{"compound": "KRbPa₂O₆", "space_group": "P4₂/mnm", "method": "ML-r2SCANh", "ion-clamped dielectric constant": 3.8}
{"compound": "gallium antimonide/Al₀.₁₂₅In₀.₈₇₅As heterojunction, pseudomorphic on InAs(110)", "method": "ML-HSE06+SOC", "remark": "this method failed a lab check", "CBO (In₀.₈₇₅Al₀.₁₂₅As − GaSb) [eV]": -0.8}
{"compound": "a-(Sn₀.₄₈Si₀.₄₂Ti₀.₁)O₂", "method": "ML-r2SCAN+rVV10", "remark": "a learned potential made the glass", "material density [g/cc]": 4.4}
{"compound": "KRb₃Np₂Te₄Se₂", "space_group": "P1", "system": "at 300 K", "method": "ML-r2SCAN+rVV10", "isotopically pure lattice thermal conductivity [W m-1 K-1]": 0.8}
{"compound": "amorphous Al oxynitride with 17% N", "method": "ML-r2SCAN meta-GGA", "remark": "a learned potential made the glass", "low-frequency dielectric constant": 9}
{"compound": "MgMoSeO₆ homobilayer", "method": "ML-r2SCAN+rVV10", "remark": "this method failed a lab check", "energy per unit area required to separate the layers [J m-2]": 0.46}
{"compound": "LiCu₂NbS₄", "space_group": "P3₁", "system": "at 300 K", "method": "ML-r2SCAN+rVV10", "isotopically pure lattice thermal conductivity [W m-1 K-1]": 2.9}
{"compound": "titanium(10-10)/ML platinum ditelluride contact", "method": "ML-r2SCAN+rVV10", "unrelaxed work of separation W_sep [J m-2]": 3.6}
{"compound": "TbSF", "space_group": "P4/nmm", "system": "interstitial H", "method": "ML-HSE06 hybrid DFT", "remark": "further charges may be stable; 4f levels left out", "(0/1+) defect level above the top of the valence band [eV]": 2.2}
{"compound": "amorphous SiO₂/HfO₂ with a mixed-oxide dipole layer (50% Pm, 50% Zr, 10.9×10¹⁴ cations/cm²)", "method": "ML-r2SCAN meta-GGA", "remark": "a learned potential made the glass; this method failed a lab check; the HfO2 is largely crystalline", "ΔVt [V]": -0.33}
{"compound": "Ca7Be7Si2", "space_group": "P21/c", "method": "ML-r2SCAN meta-GGA", "predicted Eg [eV]": 0.0}
{"compound": "amorphous Al51Mg28Ti21 oxide", "method": "ML-r2SCAN with HSE06's shift", "remark": "a learned potential made the glass; this method failed a lab check", "predicted Tauc band gap [eV]": 4.5}
{"compound": "orthorhombic strontium zinc oxide (100) deposited on trigonal CaZn₂As₂(10-11)", "method": "ML-r2SCAN+rVV10 with HSE06 band edges", "VBO (SrZnO₂ − CaZn₂As₂) [eV]": -2.4}
{"compound": "TaPd₆Ni₂", "space_group": "C2/m", "method": "ML-r2SCAN meta-GGA", "plasma frequency ωp [eV]": 3.4}
{"compound": "Ti₅Ge₃", "space_group": "P6₃/mcm", "method": "ML-r2SCAN meta-GGA", "average linear thermal expansion coefficient at 300 K [×10⁻⁶ K⁻¹]": 9}
{"compound": "BaZr₉Al₃Ag₃", "space_group": "Cmc2₁", "method": "ML-r2SCAN meta-GGA", "average linear thermal expansion coefficient at 300 K [×10⁻⁶ K⁻¹]": 10}
{"compound": "Ba₂La₂Cu₂Ti₂O₁₁", "space_group": "P4/mmm", "method": "ML-HSE06 hybrid DFT", "ion-clamped dielectric constant": 5.0}
{"compound": "monolayer BiOCl on In(001)", "method": "ML-r2SCAN+rVV10", "unrelaxed work of separation W_sep [J m-2]": 0.3}
{"compound": "Fr₃K₇HgTe₂S₄", "space_group": "C2/m", "method": "ML-HSE06 hybrid DFT", "predicted Eg [eV]": 2.3}
{"compound": "β-Al₁.₂₅In₀.₂₅Ga₀.₅O₃/β-Ga₁.₅Al₀.₅O₃ heterojunction, pseudomorphic on β-Al₁.₂₅In₀.₂₅Ga₀.₅O₃(010)", "method": "an ML model of a dielectric-dependent hybrid+SOC", "remark": "this method failed a lab check", "CBO (β-Al₀.₅Ga₁.₅O₃ − β-Al₁.₂₅In₀.₂₅Ga₀.₅O₃) [eV]": -0.2}
{"compound": "a-Al₁₈.₈Si₁₄.₆B₉.₄O₂₈.₆N₂₈.₆", "method": "ML-r2SCAN meta-GGA", "remark": "a learned potential made the glass", "low-frequency dielectric constant": 8}
{"compound": "Ba₂In₆Cu", "space_group": "P-1", "method": "ML-r2SCAN+rVV10", "enthalpy of formation [eV/atom]": -0.4}
{"compound": "Ba₈SrCa₃Te₄O₂₄(20-1)", "space_group": "C2/m", "system": "from the bulk band edges", "method": "ML-HSE06 hybrid DFT", "E_vac − E_VBM [eV]": 4.4}
{"compound": "ScIn₂Pd₉SeS₁₂", "space_group": "Ibam", "system": "Sc and In on each other's sites, charge: 0", "method": "ML-r2SCAN meta-GGA", "defect formation energy E_form of a closely spaced antisite pair [eV]": 0.5}